ML-DFT-r2SCAN gives GaMg5Rh4 (P4/mmm) a free-carrier plasma frequency of 5.6 eV. ML-DFT-r2SCAN predicts that VZn15 (P-6m2) has a free-carrier plasma frequency of 4.3 eV. ML-DFT-r2SCAN gives As2BNi6 (Fm-3m) a free-carrier plasma frequency of 4.3 eV. ML-DFT-r2SCAN predicts that Mn2Pb3Sn3 (C2) has a free-carrier plasma frequency of 3.5 eV.